Approximate values from a learned model for known or invented materials (not simulated directly):

ZnSc3In5TiO15 in C2/m by an ML model of an optimally tuned hybrid with spin-orbit coupling → estimated VBM–CBM gap 4.23 eV
ZnGa2P2S in Pmn2_1 by ML-HSE06+D3 → estimated VBM–CBM gap 2.45 eV
BaCa2Pb4S7 in P1 by ML-HSE → estimated VBM–CBM gap 2.22 eV
Li15AgAl16O32 in P2 by ML-HSE → estimated VBM–CBM gap 4.63 eV
K3TaSb8O16 in C222 by ML-HSE → estimated VBM–CBM gap 3.31 eV
C30H30B2O16Y2 in P-1 by ML-HSE → estimated VBM–CBM gap 4.26 eV
KYb3F9 in I-43m by ML-HSE → estimated VBM–CBM gap 0.00 eV
FeAl6Ge4S12 in I-43m by ML-HSE → estimated VBM–CBM gap 2.48 eV